Calculated results with some random noise added

Formula & System & Method & Energy barrier for diffusion (excluding formation) (in all three dimensions) [eV] \\
\hline
Al2O3 & Cu_i with charge +2, corundum, unpaired electrons: 1 & approximate HSE06 & 2.3 \\